Estimated by a model fitted to DFT

Compound	Case	Functional	Result
SiC	Na(C) diffusing via V(C) in the +1 charge state, 4H	surrogate HSE06	diffusion barrier 4.68 eV
monoclinic HfO2	Ag on Hf's site next to C on O's site	ML-predicted HSE06	charge-conserving binding energy for Ag_Hf(-3) + C_O(+4) → Ag_Hf–C_O(+1) 4.36 eV